These calculated values have been blurred a little, so none is exact

approximate HSE06 run on α-alumina (R-3c), defect pair of a magnesium substitutional on aluminum and a calcium substitutional on aluminum finished: binding energy (Ca_Al[0] + Mg_Al[1−] → (Ca_Al–Mg_Al)[1−], energy cost of separating the pair) = 0.46 eV
approximate HSE06 run on β-silicon nitride, defect pair of a hydrogen interstitial and the nitrogen vacancy finished: binding energy (V_N[1−] + H_i[1−] → (V_N–H_i)[2−], energy cost of separating the pair) = 0.92 eV
approximate HSE06 run on 3C-silicon carbide (F-43m), defect pair of a hydrogen interstitial and an oxygen substitutional on carbon finished: binding energy (neutral pair from neutral constituents, energy cost of separating the pair) = 2.48 eV
approximate HSE06 run on ferroelectric orthorhombic hafnium oxide, defect pair of a strontium substitutional on hafnium and a scandium substitutional on hafnium (remark: the host may rearrange around Sc_Hf–Sr_Hf(+1); the host may rearrange around Sr_Hf(+1)) finished: binding energy (Sc_Hf[0] + Sr_Hf[1+] → (Sc_Hf–Sr_Hf)[1+], energy cost of separating the pair) = 0.08 eV
approximate HSE06 run on monoclinic gallium oxide, defect pair of a nitrogen substitutional on oxygen and a germanium substitutional on gallium (remark: Ge_Ga–N_O(+5) is lower with its parts further apart; Ge_Ga–N_O(+5) may not be converged) finished: binding energy (Fermi level at the host's own trapped hole's level, energy cost of separating the pair) = -1.9 eV
approximate HSE06 run on HfZrO4 (Pc), Y on Hf's site next to interstitial H, an ordered alloy finished: binding energy (Y_Hf[1−] + H_i[1−] → (Y_Hf–H_i)[2−], energy cost of separating the pair) = 0.46 eV
approximate HSE06 run on diamond-cubic carbon, V_C-mediated Te_C diffusion, q=0 (remark: r2SCAN's barrier changed by -0.51 eV from the smaller supercell to the larger, so it may not be converged in the cell's size) finished: migration barrier in all three dimensions = 10.83 eV
approximate HSE06 run on α-quartz silica (P3_221), defect pair of a potassium interstitial and a germanium substitutional on silicon finished: binding energy (neutral pair from neutral constituents, energy cost of separating the pair) = 1.66 eV
approximate HSE06 run on SiGe (F-43m), Sn migration by the interstitial mechanism, ordered zinc-blende, charge +2 (remark: In r2SCAN, at the highest saddle, a mostly empty level lies below the host's valence edge, so the defect may not quite hold this charge there; At the highest saddle the closed shell isn't the lowest electronic state) finished: migration barrier in all three dimensions = 1.47 eV
approximate HSE06 run on wurtzite GaN (P63mc), Ge on Ga's site next to interstitial N finished: (1+/0) donor level above the valence band = 1.67 eV